Learned estimates of DFT results for materials that may not exist:

The (1 1 2) surface of orthorhombic BaCd<sub>2</sub>O<sub>3</sub> (space group Imm2) was studied in ML-r2SCAN, where its valence band maximum below the vacuum level equals 4.55 eV. The (1 0 0) surface of monoclinic Zn<sub>2</sub>MnSnO<sub>6</sub> (space group Pc) was studied in ML-r2SCAN, where its valence band maximum below the vacuum level equals 6.36 eV. Within ML-r²SCAN+U+rVV10, the (110) surface of CaMnGe2O7 (space group C2) is found to have a valence band maximum below the vacuum level of 7.17 eV. The (10-11) surface of CsH4I3 (space group R-3) was studied in ML-r²SCAN+rVV10, where its valence band maximum below the vacuum level equals 6.27 eV. The (1 0 0) surface of monoclinic C<sub>9</sub>H<sub>13</sub>ClN<sub>2</sub>O<sub>6</sub> (space group P2<sub>1</sub>) was studied in ML-r²SCAN+rVV10, where its valence band maximum below the vacuum level equals 6.08 eV. The (0 0 1) surface of tetragonal CsNbO<sub>3</sub> (space group I-42m) was studied in ML-r²SCAN+rVV10, where its valence band maximum below the vacuum level equals 4.96 eV. Within ML-r2SCAN, the (120) surface of Na5B2P3O13 (space group P21) is found to have a valence band maximum below the vacuum level of 5.78 eV. Within ML-r2SCAN, the (121) surface of CaDyGaO4 (space group Pnma) (remark: 4f levels left out) is found to have a valence band maximum below the vacuum level of 5.85 eV. Within ML-r2SCAN, the (0 1 1) surface of orthorhombic Li<sub>6</sub>SrO<sub>4</sub> (space group Pmmn) is found to have a valence band maximum below the vacuum level of 3.68 eV. The (1 0 0) surface of monoclinic LaBi<sub>6</sub>SbS<sub>12</sub> (space group P2<sub>1</sub>/m) was studied in ML-r²SCAN+rVV10, where its valence band maximum below the vacuum level equals 5.47 eV. Within ML-r2SCAN, the (0 0 1) surface of orthorhombic CsBaSnAu (space group Pmmn) is found to have a valence band maximum below the vacuum level of 1.50 eV. The (0001) surface of B3O3N (space group R32) was studied in ML-r2SCAN, where its valence band maximum below the vacuum level equals 6.94 eV. Within ML-r2SCAN, the (0 2 1) surface of monoclinic KPt<sub>3</sub>AlO<sub>8</sub> (space group Cm) is found to have a valence band maximum below the vacuum level of 5.00 eV. Within ML-r2SCAN, the (1 1 0) surface of cubic Hf<sub>3</sub>Au<sub>3</sub>S<sub>4</sub> (space group I-43d) is found to have a valence band maximum below the vacuum level of 4.97 eV. Within ML-r²SCAN+rVV10, the (010) surface of POF3 (space group Pnma) is found to have a valence band maximum below the vacuum level of 9.36 eV. The (010) surface of Na3TaPo2S2 (space group Pmn21) was studied in ML-r²SCAN+rVV10, where its valence band maximum below the vacuum level equals 4.57 eV.